Neural-network predictions for known or invented materials:

We ran ML-r2SCAN on La2Pd6Si (Immm) and found that its plasma frequency is 3.0 eV.